Estimated by a model fitted to DFT

| Formula | Space group | System | Theory | Result |
|---|---|---|---|---|
| 4H-silicon carbide | - | pair made of the O interstitial and a Mg-for-C substitution | ML-predicted HSE | binding energy (positive if they attract) (between neutral defects) 2.14 eV |
| o-hafnium oxide | Pca21, #29 | pair made of the Li interstitial and an As-for-Hf substitution | ML-HSE | binding energy (positive if they attract) (between neutral defects) 3.21 eV |
| sapphire (alumina) | - | pair made of the Fe interstitial and a Zn-for-Al substitution | surrogate HSE | binding energy (positive if they attract) (Fermi level at the valence band's top) 0.31 eV |